CrCo2Pd9 [P4/mmm] by ML-r²SCAN => free-carrier plasma frequency 4.47 eV
Pnma TiSi (210) on top of P6_3mc BeO (11-20) by ML-r²SCAN+rVV10 (remark: this method failed a lab check) => work of separation W_sep 0.69 J m-2
Ir2(SeO3)3 [P2_1/c, no. 14] by ML-r²SCAN (remark: without LO-TO splitting) => maximum zone-center phonon frequency (no LO-TO splitting) 835 cm-1
(001) SrNiAuSi2 surface [I-4m2, no. 119] by ML-r²SCAN => E_vac − E_F 2.03 eV
P4/nmm Ba2OTe (001) on top of Pbcn MgTe2O5 (001) by ML-r²SCAN+rVV10 (remark: this method failed a lab check) => work of separation W_sep 0.42 J m-2
ordered CdSiAs0.5P1.5 [C2, no. 5] by ML-r²SCAN (remark: without LO-TO splitting) => maximum zone-center phonon frequency (no LO-TO splitting) 471 cm-1
Ga2FeAgN [P4/mmm] by ML-r²SCAN => ΔH_f -0.06 eV per atom
SrRhSi [P4/nmm, no. 129], interchange of one Rh atom and one Sr atom, charge: 0 by ML-r²SCAN => energy cost of swapping two nearby atoms 4.92 eV
(110) NiMgSi2 surface [Pmc2_1, no. 26] by ML-r²SCAN => energy of sulfur adsorption with the regularized-restored SCAN (r²SCAN) functional -1.83 eV
KSb [P21/c], W on Sb's site by ML-r²SCAN+rVV10 with HSE06 band edges (remark: further charges may be stable) => donor level (+1/0) above E_v 0.51 eV
Fe [P6_3/mmc, no. 194], Ag as a dilute alloying solute by ML-r²SCAN => heat of solution with respect to the pure elemental solute 1.53 eV
Al0.25Ga0.75P0.3125Sb0.6875/Cd0.6875Mg0.3125Se0.8125Te0.1875 on InP(110) by ML-HSE06+SOC (remark: this method failed a lab check) => hole barrier from Al0.25Ga0.75P0.3125Sb0.6875 into Cd0.6875Mg0.3125Se0.8125Te0.1875 1.10 eV